Approximate values from a learned model for materials that may not exist.

CaMgPdO4 (Imma)
functional: ML-r2SCAN+U
hole effective mass: 2.21 m_0

BiSbS4 (Ibca)
functional: ML-r2SCAN+rVV10
hole effective mass: 1.26 m_0

C13H12BrN3O4 (Cc)
functional: ML-r2SCAN+rVV10
hole effective mass: 10.7 m_0

NaTl2InF6 (Cmc2_1)
functional: ML-DFT-r2SCAN
hole effective mass: 3.4 m_0

C9H6Mg3O9 (P2_1/m)
functional: ML-r2SCAN+rVV10
hole effective mass: 4.4 m_0

Ca26H26N2In4 (Cm)
functional: ML-r2SCAN+rVV10
hole effective mass: 2.91 m_0

TlZnCl2F (I4/mcm)
functional: ML-DFT-r2SCAN
hole effective mass: 1.18 m_0

Li4GaIr3S8 (R-3m)
functional: ML-DFT-r2SCAN
hole effective mass: 1.23 m_0

Sn2P6Se5S6 (Pmc21)
functional: ML-r2SCAN+rVV10
hole effective mass: 1.81 m_0

In2Sb2O5Cl2 (P-1)
functional: ML-r2SCAN+rVV10
hole effective mass: 2.38 m_0

Lu15BiO16Se8 (Cm)
functional: ML-DFT-r2SCAN
hole effective mass: 0.99 m_0

Tl2Mn3Br8 (C2/m)
functional: ML-r2SCAN+rVV10
hole effective mass: 2.62 m_0

Y3BiS6 (R-3)
functional: ML-r2SCAN+rVV10
hole effective mass: 1.13 m_0

TbInSiO5 (P212121)
functional: ML-DFT-r2SCAN
hole effective mass: 6.8 m_0

C2H3S7AsW (P21/c)
functional: ML-r2SCAN+rVV10
hole effective mass: 3.3 m_0

BaCu3(P2O7)2 (P2_1/c)
functional: ML-r2SCAN+U
hole effective mass: 11.7 m_0

EuSbO4 (R-3m)
functional: ML-DFT-r2SCAN
hole effective mass: 4.4 m_0

BiAlOCl4 (I-4)
functional: ML-r2SCAN+rVV10
hole effective mass: 8.1 m_0

Nd2MoTe3O12 (Pnma)
functional: ML-DFT-r2SCAN
hole effective mass: 3.9 m_0

LiHfCoSn (F-43m)
functional: ML-DFT-r2SCAN
hole effective mass: 1.14 m_0

Ag2HfF6 (Immm)
functional: ML-DFT-r2SCAN
hole effective mass: 9.0 m_0

In2PbNb6Br18 (R-3)
functional: ML-r2SCAN+U
hole effective mass: 5.0 m_0

SrCa3Ti4S12 (Pm)
functional: ML-DFT-r2SCAN
hole effective mass: 0.72 m_0

LaGdAl2O6 (R32)
functional: ML-DFT-r2SCAN
hole effective mass: 1.96 m_0